Formula  Space group  Theory  Poisson's ratio σ
BaTi3Mn4Ge4Ir2Rh2  P-4m2, No. 115  ML-r²SCAN  0.27
CuAuMg5  P4/mmm, No. 123  ML-r²SCAN  0.28
Sc2Cu3In  P-3m1, No. 164  ML-r²SCAN  0.30
In3ZnN  Pm-3m, No. 221  ML-r²SCAN  0.32
Sr3W2N6  I4/mmm  ML-r²SCAN  0.28
KScSiS4  P2_1/m, No. 11  ML-r²SCAN+rVV10  0.26
CaFe2Mg9  P6/mmm  ML-r²SCAN  0.25
ScPt4Rh  F-43m, No. 216  ML-r²SCAN  0.31
NbZnCo  Imma  ML-r²SCAN  0.29
TaCrNi14  P2/m, No. 10  ML-r²SCAN  0.31
Ra3CoO5  I4/mcm  ML-r²SCAN  0.28
Rh3B2  Immm, No. 71  ML-r²SCAN  0.36